A fitted model's guesses for materials that may not exist (not calculations).

Task: estimate the ML model of a learned potential result for a-Ge47S29Te24.
Answer: density 4.4 g/cm³

Q: What does an ML model of a learned potential give for amorphous Ge12Si5Se55Te28?
A: The density is 4.4 g/cm³.

Task: estimate the ML model of a learned potential result for amorphous Mg49As37Ta14 oxide.
Answer: density 4.3 g/cm³

Q: What does an ML model of a learned potential give for a-Si0.74Y0.26OxNy (N/(N+O) = 0.32)?
A: The density is 3.3 g/cm³.

Q: What does an ML model of a learned potential give for a-La0.41Al0.31Si0.28OxNy (N/(N+O) = 0.12)?
A: The density is 4.5 g/cm³.

Task: estimate the ML model of a learned potential result for amorphous As26Si14Sb7Te32Se21.
Answer: density 4.5 g/cm³

Task: estimate the ML model of a learned potential result for a-S44As27Se17Ta12.
Answer: density 3.8 g/cm³

Q: What does an ML model of a learned potential give for a-SiO2-Al2O3-MgO (31.8 mol% MgO and 17.6 mol% Al2O3, balance SiO2)?
A: The density is 2.6 g/cm³.

Q: What does an ML model of a learned potential give for a-Si0.41Mg0.25Y0.22Sc0.12OxNy (N/(N+O) = 0.36)?
A: The density is 3.6 g/cm³.

Q: What does an ML model of a learned potential give for a-SiO2-Y2O3-Al2O3 (19.4 mol% Y2O3 and 5.6 mol% Al2O3, balance SiO2)?
A: The density is 3.2 g/cm³.

Q: What does an ML model of a learned potential give for amorphous Ge21Ga17Se62?
A: The density is 4.4 g/cm³.

Q: What does an ML model of a learned potential give for a-TiO2-SiO2-SrO (26 mol% SiO2 and 10 mol% SrO, balance TiO2)?
A: The density is 3.7 g/cm³.

Q: What does an ML model of a learned potential give for a-Se46S31As16Ge7?
A: The density is 3.5 g/cm³.

Q: What does an ML model of a learned potential give for a-TiO2-Al2O3-Ta2O5 (22.7 mol% Al2O3 and 7.1 mol% Ta2O5, balance TiO2)?
A: The density is 4.4 g/cm³.

Task: estimate the ML model of a learned potential result for amorphous Si49Al27Ti20Sc4 oxynitride with 40% N.
Answer: density 3.0 g/cm³

Q: What does an ML model of a learned potential give for amorphous Ge23Si10Te38Se29?
A: The density is 4.5 g/cm³.

Q: What does an ML model of a learned potential give for amorphous As59Sr27Al14 oxide?
A: The density is 3.8 g/cm³.

Task: estimate the ML model of a learned potential result for amorphous As44Al25La26Ta5 oxide.
Answer: density 4.6 g/cm³

Task: estimate the ML model of a learned potential result for amorphous As19Se52S29.
Answer: density 3.6 g/cm³

Q: What does an ML model of a learned potential give for a-Y2O3-Ta2O5-SiO2-TiO2 (28.8 mol% Ta2O5, 16.9 mol% SiO2 and 13.6 mol% TiO2, balance Y2O3)?
A: The density is 5.8 g/cm³.

Q: What does an ML model of a learned potential give for a-Se54Sb21Ge13Ga12?
A: The density is 5.0 g/cm³.

Q: What does an ML model of a learned potential give for a-Te37As25Ta16Ge14Se8?
A: The density is 5.3 g/cm³.

Q: What does an ML model of a learned potential give for amorphous Si80Y20 oxynitride with 7% N?
A: The density is 2.9 g/cm³.

Q: What does an ML model of a learned potential give for a-Se47As30Sb23?
A: The density is 4.8 g/cm³.